Neural-network predictions (not calculations)

Zn-In-Co compound Zn₄In₈Co₉ in Cm; ML-r2SCAN; resistivity ρ at 300 K: 49 μΩ-cm
(110) C₇H₉CuIN surface in C2/c; ML-r2SCAN+rVV10; IP: 4.51 eV
film of cubic NbN(100) on InP(100); ML-r2SCAN+rVV10 (remark: this method failed a lab check); work of interfacial separation: 1.34 J/m²
Te-In glass (26 at.% In, balance Te); ML-r2SCAN+rVV10 (remark: a learned potential made the glass); mass density ρm: 5.74 g/cc
YPd5P in P4/mmm, (001) surface; ML-r2SCAN; E_surf: 1.31 J/m²
MgCoGe2O6 in P21212; ML-HSE06; clamped-ion dielectric permittivity ε(∞): 3.33
Zr₂Pd/InAlAs₂(001) Schottky junction; ML-r2SCAN with HSE06 band edges (remark: this method failed a lab check); n-SBH: 0.41 eV
(101̄) Al₂Mn₂SrBaF₁₄ surface in P1̄; ML-r2SCAN+U; IP: 6.26 eV
RuSnNiCaO₆ in Fm3̄m; ML-r2SCAN; E_f: -1.73 eV/atom
GeO2 in P42/mnm, O vacancy; ML-PBE0 (remark: further charges may be stable); charge-state transition level (0/+) referenced to the VBM: 3.07 eV
(110) AlGeSbO₆ surface in P4₂nm; ML-r2SCAN; IP: 7.80 eV
Au, Fe as a dilute alloying solute; ML-r2SCAN; dissolution energy from the elemental solute: 0.48 eV
β-(AlₓGa₁₋ₓ)₂O₃ (x = 0.25)–β-Al₀.₂₅In₀.₂₅Ga₁.₅O₃ heterointerface, strained to β-Al₀.₇₅In₀.₅Ga₀.₇₅O₃ (010); an ML model of a dielectric-dependent hybrid with spin–orbit coupling (remark: this method failed a lab check); conduction-band edge of β-Al₀.₂₅In₀.₂₅Ga₁.₅O₃ above that of β-Al₀.₅Ga₁.₅O₃: -0.42 eV
amorphous Si67Al33 oxide; ML-HSE06 (remark: a learned potential made the glass); estimated bandgap energy with band tails included: 5.92 eV
IrMg₂Ge₃ (iridium magnesium germanide) in Pnma, (111) face; ML-r2SCAN; workfunction: 4.00 eV
a-SiO₂/a-HfO₂ heterostructure with a ternary oxide interlayer of 75 cation% Ti and 25 cation% P; ML-r2SCAN (remark: a learned potential made the glass; this method failed a lab check; the HfO2 is largely crystalline); change in threshold voltage: -0.207 V
BiIn2V3O12 in C2/c; ML-r2SCAN+U; G-modulus: 42.3 GPa
SmGd2V3O12 in C2/c; ML-HSE06; clamped-ion dielectric permittivity ε(∞): 4.05
YCo₄F₁₂ (yttrium cobalt fluoride) in P2₁; ML-r2SCAN+U; estimated bandgap energy: 0.98 eV
BaMo₂Pt₂S₈ (barium molybdenum platinum sulfide) in R3m; ML-r2SCAN; effective mass of a hole (m*h): 2.69 mₑ
Ra₂SmTaO₆ (radium samarium tantalum oxide) in Fm3̄m, (111) face, from the bulk band edges; ML-HSE06 (remark: 4f levels left out); IP: 3.53 eV
Na2TlVO4 in P-1; ML-r2SCAN; isotope-pure κph at T = 300 K, averaged over directions (BTE, r2SCAN): 0.93 W m⁻¹ K⁻¹
In4P3As in P-43m, interstitial As; ML-r2SCAN+rVV10 with HSE06 band edges (remark: further charges may be stable); charge-state transition level (0/+) referenced to the VBM: 0.89 eV
ZnNa₃K₂Cs₂P₃ in P2; ML-r2SCAN+rVV10; effective mass of a hole (m*h): 2.31 mₑ
Rh(111)–TiSi₂(111) (C49 type) interface; ML-r2SCAN+rVV10 (remark: this method failed a lab check); work of separation (WoS): 4.64 J/m²
K₂CaN₄O₁₂ in Cc; ML-r2SCAN+U; bulk elastic modulus: 20.8 GPa
ScH₂/AlGaN₂(0001̄) Schottky junction; ML-r2SCAN with HSE06 band edges (remark: this method failed a lab check); n-SBH: 1.39 eV
InP₁₋ₓSbₓ (x = 0.125)–InₓAl₁₋ₓAs (x = 0.1875) heterointerface, strained to InP (110); ML-HSE06 with spin–orbit coupling (remark: this method failed a lab check); valence-band edge of InP₀.₈₇₅Sb₀.₁₂₅ above that of In₀.₁₈₇₅Al₀.₈₁₂₅As: 0.25 eV
Ta₀.₈Hf₀.₂O₂.₄/SiGe stack; ML-r2SCAN with hybrid band edges (remark: a learned potential made the glass; this method failed a lab check); conduction-band offset ΔEc (Ta₀.₈Hf₀.₂O₂.₄ relative to SiGe): 1.10 eV
Ag(001)–X1 oxyorthosilicate-type La₂SiO₅(1̄01) interface; ML-r2SCAN+rVV10 (remark: this method failed a lab check); work of separation (WoS): 0.73 J/m²
SrMgO (strontium magnesium oxide) in P2/m; ML-PBEsol; estimated bandgap energy: 0.00 eV
Ta-Mo-Pd compound Ta₄MoPd in Cmmm, (100) face; ML-r2SCAN; E_surf: 2.66 J/m²